Estimates for ideal, clean interfaces

We ran estimated r2SCAN+rVV10 on Cmcm NbB(001) on P42/mnm Ti2N(110) and found that its work of separation is 4.5 J/m².
When ThNi2 (0001) (P6/mmm) deposited on MoO2 (010) (P2_1/c) is calculated with estimated r2SCAN+rVV10, the work of separation is 2.63 J/m².
When CuAl (10-1) (C2/m) deposited on CaAg (010) (Cmcm) is calculated with estimated r2SCAN+rVV10, the work of separation is 2.25 J/m².
We ran estimated r2SCAN+rVV10 on P63/mmc Nb2GaC(0001) on Fd-3m YIr2(110) and found that its work of separation is 5.3 J/m².
When MoO2 (100) (P4_2/mnm) deposited on C (0001) (P6_3/mmc) is calculated with estimated r2SCAN+rVV10, the work of separation is 0.43 J/m².
We ran estimated r2SCAN+rVV10 on P4132 Ta3Al2C(110) on Pm-3m LaCd(110) and found that its work of separation is 2.81 J/m².
We ran estimated r2SCAN+rVV10 on Pm-3m MgPd(110) on Cc Ga2Se3(010) (remark: this method failed a lab check: work of separation) and found that its work of separation is 1.36 J/m².
When Mo (110) (Im-3m) deposited on La10Si8O3 (10-10) (P6/mmm) is calculated with estimated r2SCAN+rVV10, the work of separation is 2.98 J/m².
When AcH2 (110) (Fm-3m) deposited on Zr3Te (110) (I-4) is calculated with estimated r2SCAN+rVV10, the work of separation is 1.95 J/m².
We ran estimated r2SCAN+rVV10 on I4/mmm Hf3Te2(001) on P63/mmc Lu(0001) and found that its work of separation is 1.63 J/m².
When PtSi (101) (Pnma) deposited on Nb5Se4 (110) (I4/m) is calculated with estimated r2SCAN+rVV10, the work of separation is 1.51 J/m².
We ran estimated r2SCAN+rVV10 on Pt3Si (110) (C2/m) deposited on TaSi2 (10-10) (P6_422) and found that its work of separation is 3.82 J/m².